To the reader: each result here is what a machine-learned model estimates the named functional would give, not a calculation or measurement. Some random noise has been added.

Entry for Be substituting for Ge at the boundary between Ge(001) and a film of amorphous SiO2 (remark: an idealized interface; a learned potential made the glass): ML-predicted r2SCAN dopant segregation energy (best interface site relative to the semiconductor interior, negative if the interface is preferred) = about -3.06 eV.
The ML-predicted r2SCAN segregation energy (best interface site versus semiconductor bulk, negative values favour pile-up) for the ZrVSi (relaxed from COD 9008332)/Si(110) heterointerface hosting Mg at a site normally held by Si (remark: an idealized interface) is -3.00 eV.
Based on ML-predicted r2SCAN, the interfacial segregation energy for an interface between amorphous HfTiO4 and Si(001) containing substitutional Ge (remark: an idealized interface; a learned potential made the glass) is estimated at about 0.2 eV.
[ML-predicted r2SCAN] The segregation energy per atom (most stable interface position minus a position inside the semiconductor) for the Pd_i defect at the interface of Si(110) with an overlayer of La (remark: an idealized interface) is about -2.22 eV.
